Estimates from a network trained on simulations for possibly hypothetical materials (not calculations)

amorphous Al0.53Y0.25Si0.22O1.252N0.239
functional: ML-r²SCAN+rVV10
remark: a learned potential made the glass
Young's modulus: 129 GPa